Surrogate-model predictions

We ran estimated DFT-HSE06 on the B–Na complex (B_{Hf}–Na_{Hf}) in m-HfO2 and found that its association energy (B_{Hf}′ + Na_{Hf}′ ⇌ (B_{Hf}–Na_{Hf})′′, positive means attraction) is 1.38 eV.